Estimates for ideal, clean interfaces

Q: What does estimated r²SCAN+rVV10 give for a film of lanthanum(001) on Hf-terminated strontium hafnate (010) (orthorhombic perovskite structure) (remark: this method failed a lab check: a work of adhesion's change between two substrates)?
A: The work of separation is 1.57 J/m².

Task: estimate the estimated r²SCAN+rVV10 result for Im-3m Li(110) on I4/mmm Sr4As2O(001) (remark: this method failed a lab check: work of separation).
Answer: work of separation 0.66 J/m²

Q: What does estimated r²SCAN+rVV10 give for niobium-germanium(100) [Pm-3n] covered by Pt2Te3(0001) [R-3m]?
A: The work of separation is 2.14 J/m².

Q: What does estimated r²SCAN+rVV10 give for Fd-3m LaNi2(100) on Fm-3m NaI(100) (remark: this method failed a lab check: work of separation)?
A: The work of separation is 0.49 J/m².

Q: What does estimated r²SCAN+rVV10 give for SrMg2Bi2(0001) [P-3m1] covered by manganese(II) fluoride (100) [P4_2/mnm]?
A: The work of separation is 0.83 J/m².

Task: estimate the estimated r²SCAN+rVV10 result for Pd2Ge(10-10) [P-62m] covered by rhodium(100) [Fm-3m].
Answer: work of separation 4.02 J/m²

Q: What does estimated r²SCAN+rVV10 give for dimolybdenum nitride (101) [I4_1/amd] covered by titanium(0001) [P6_3/mmc]?
A: The work of separation is 5.04 J/m².

Q: What does estimated r²SCAN+rVV10 give for PbBi2S4(001) [Pnma] covered by BaMg2Sb2(0001) [P-3m1]?
A: The work of separation is 0.64 J/m².

Q: What does estimated r²SCAN+rVV10 give for P-6m2 TaN(10-10) on P6/mmm YCu5(10-10)?
A: The work of separation is 2.58 J/m².

Task: estimate the estimated r²SCAN+rVV10 result for sodium iodide (110) [Fm-3m] covered by ytterbium(110) [Fm-3m] (remark: this method failed a lab check: work of separation).
Answer: work of separation 0.45 J/m²

Task: estimate the estimated r²SCAN+rVV10 result for sodium magnesium fluoride (001) [Pnma] covered by aluminum phosphide (110) [F-43m].
Answer: work of separation 1.32 J/m²

Q: What does estimated r²SCAN+rVV10 give for Ama2 Sr2SnS4(100) on Fm-3m Cs2PtCl6(100)?
A: The work of separation is 0.32 J/m².

Q: What does estimated r²SCAN+rVV10 give for molybdenum phosphide (10-11) [P-6m2] covered by PrHg(110) [Pm-3m]?
A: The work of separation is 2.73 J/m².

Q: What does estimated r²SCAN+rVV10 give for Gd2BiO2(001) [I4/mmm] covered by CoGa(110) [Pm-3m]?
A: The work of separation is 2.43 J/m².

Q: What does estimated r²SCAN+rVV10 give for CaZn2As2(0001) [P-3m1] covered by bismuth ruthenate (111) [Fd-3m] (remark: this method failed a lab check: work of separation)?
A: The work of separation is 0.92 J/m².

Task: estimate the estimated r²SCAN+rVV10 result for indium oxyfluoride (011) [Fddd] covered by gold(I) iodide (001) [P4_2/ncm].
Answer: work of separation 0.28 J/m²

Task: estimate the estimated r²SCAN+rVV10 result for Ba4Ta2O9(10-10) [P6_3/m] covered by YbPd(110) [Pm-3m] (remark: this method failed a lab check: work of separation).
Answer: work of separation 0.88 J/m²

Q: What does estimated r²SCAN+rVV10 give for P4/nmm LiOH(001) on Pbca ZnSb(100)?
A: The work of separation is 0.14 J/m².

Q: What does estimated r²SCAN+rVV10 give for tantalum(110) [Im-3m] covered by scandium antimonide (100) [Fm-3m]?
A: The work of separation is 2.63 J/m².

Task: estimate the estimated r²SCAN+rVV10 result for CoPt(001) [P4/mmm] covered by TmAu(100) [Pm-3m].
Answer: work of separation 4.02 J/m²

Task: estimate the estimated r²SCAN+rVV10 result for indium nitride (0001)A [P6_3mc] covered by thallium(I) oxide (0001) [R-3m].
Answer: work of separation 1.2 J/m²

Q: What does estimated r²SCAN+rVV10 give for diniobium carbide (100) [Pnma] covered by gold(110) [Fm-3m]?
A: The work of separation is 3.63 J/m².

Q: What does estimated r²SCAN+rVV10 give for indium monosulfide (010) [Pnnm] covered by zirconium trialuminide (101) [I4/mmm] (remark: this method failed a lab check: work of separation)?
A: The work of separation is 2.09 J/m².

Q: What does estimated r²SCAN+rVV10 give for Ir3Si(110) [I4/mcm] covered by Y4C5(100) [Pbam]?
A: The work of separation is 3.2 J/m².